Formula & Space group & System & Functional & Remark & Result \\
\hline
EuSn(PO4)2 & C2/m & - & ML-DFT-r2SCAN & - & magnetisation μ_0M 0.499 T \\
orthorhombic Y2W2O9 & Pbcn & (100) surface & ML-DFT-r2SCAN & - & directionally averaged tensile surface stress 0.27 N/m \\
Sr5Ca5SiGeP4 & P-1 & - & ML-r2SCAN + SOC & - & energy separation of the spin-split valence bands 0.00 meV \\
triclinic Cs5Rb5Si2Sn3Bi5 & P1 & - & ML-r2SCAN+rVV10 shifted to the HSE06 gap & - & n(589 nm) 3.49 \\
orthorhombic NaGe3P3 & Pmc21 & absolute temperature 300 K & ML-DFT-r2SCAN & - & frequency below which phonons contribute 50% of κ_L 60.2 cm-1 \\
tetragonal caesium metaperiodate & I41/a & - & ML-DFT-r2SCAN & - & polaron-renormalized electron effective mass 2.09 m_e \\
monoclinic La2B5 & C2/c & - & ML-DFT-r2SCAN & - & ħω_p (max) 2.20 eV \\
orthorhombic Ca2GaS3 & Immm & - & ML-DFT-r2SCAN & - & resistivity–mean free path product along the worst axis 351 ×10⁻¹⁶ Ω m² \\
cubic Mo3V & Fm-3m & - & ML-DFT-r2SCAN & - & R at λ = 450 nm 59.6 % \\
tetragonal ordered InP0.5As0.5 & P-4m2 & (112) surface & ML-r2SCAN+rVV10 & - & directionally averaged tensile surface stress 0.49 N/m \\
triclinic C22F29MoO4 & P1 & - & ML-r2SCAN+rVV10 shifted to the HSE06 gap & - & birefringence at 589 nm 0.168 \\
orthorhombic AlSiNi5Ag & Pmmm & - & ML-DFT-r2SCAN & - & magnitude of the spin polarization at the Fermi level 3.9 % \\
Ba6Sr7Ge6Sb2Br12O16 & P4212 & - & ML-DFT-HSE06 & - & estimated band gap with SOC 2.95 eV \\
NiThF6 & R-3 & - & ML-r2SCAN+U & - & in-plane (ab) hole effective mass 16.7 m_e \\
cubic Ge3YN & Pm-3m & - & ML-DFT-r2SCAN & - & energy of formation including the spin-orbit interaction -0.37 eV atom⁻¹ \\
monoclinic CsKV2Cl6F6 & C2/m & - & ML-r2SCAN+rVV10 shifted to the HSE06 gap & - & estimated absorption edge offset above E_g 0.070 eV \\
rhombohedral Hf2Co3Se2 & R3m & - & ML-DFT-r2SCAN & - & density of states at the Fermi level 0.354 per eV per atom \\
glassy Ta49H51 (2.362 g/cc) & - & - & ML-r2SCAN+rVV10 & a learned potential made the glass & mean nearest-neighbour bond distance 2.142 Å \\
orthorhombic Sr2ThO4 & Pbam & absolute temperature 300 K & ML-DFT-r2SCAN & - & heat-capacity-weighted phonon–phonon linewidth in per cent of frequency 2.32 \\
orthorhombic Y4Al2Ge2IrN3 & Pmmm & - & ML-DFT-r2SCAN & - & E 213 GPa \\
Mg2ZnO3 & Cc & - & ML-DFT-r2SCAN & - & E_CB2 − E_CB1 3.66 eV \\
orthorhombic BeCd3S4 & Pmn21 & S_Be center & ML-r2SCAN+rVV10 with HSE06 band edges & further charges may be stable & (+/0) level's depth below the conduction band minimum 1.86 eV \\
Ba2I2ClF & Pca21 & - & ML-r2SCAN+rVV10 & - & Poisson coefficient 0.295 \\
Na (110)/In (001) interface & - & - & ML-r2SCAN+rVV10 & - & work function difference (Na minus In) -1.12 eV \\
CuPd(110) on N-ended MoN(11−20) (δ-MoN structure) & - & - & ML-r2SCAN+rVV10 & this method failed a lab check & contact angle (CA) 93 degrees \\
R-3 MgPdF6(01-12) on P3221 SiO2(01-11) & - & - & ML-r2SCAN+rVV10 & - & shortest interatomic distance across the interface 1.62 Å \\
orthorhombic Ge3H7ClN6 & Pmm2 & - & ML-r2SCAN+rVV10 shifted to the HSE06 gap & - & birefringence Δn at long wavelengths 0.040 \\
tetragonal V2MoH & I-4m2 & - & ML-DFT-r2SCAN & - & magnitude of the spin polarization at the Fermi level 3.8 % \\
trigonal AgZnInF6 & P-31c & absolute temperature 300 K & ML-DFT-r2SCAN & - & lattice thermal conductivity at a crystallite size of 100 nm 1.22 W/(m·K) \\
film of Au (111) on MgSiN2 (100) & - & - & ML-r2SCAN+rVV10 & - & vertical distance across the interface 2.23 Å \\
In0.25Al0.1875Ga0.5625As/ZnSe0.75Te0.25 heterojunction, strained to GaAs (110) & - & - & ML-HSE06 + SOC & - & estimated energy gap of ZnSe0.75Te0.25 1.95 eV \\
tetragonal Nd2NiO4 & I4/mmm & - & ML-DFT-r2SCAN & 4f moments left out & magnetisation μ_0M 0.002 T \\